# Predictions of a model fitted to DFT for possibly hypothetical materials

We ran ML-r2SCAN+U on trigonal Ge5O9 in P3112, #151 and found that its hole mass is 5.0 m_e. We ran ML-r2SCAN+U on monoclinic Sr4VRuO8 in C2, #5 and found that its hole mass is 5.7 m_e. When tetragonal Cs18Br19 in P41, #76 is calculated with ML-r2SCAN+rVV10, the hole mass is 10.0 m_e. When trigonal Ca2In2TeS4 in P-3m1, #164 is calculated with ML-r2SCAN+rVV10, the hole mass is 1.02 m_e.